Estimates, from a fitted model

The ML-estimated elastic stiffness constant C13 of Mg0.95Mn0.05O2H2 is 10 GPa.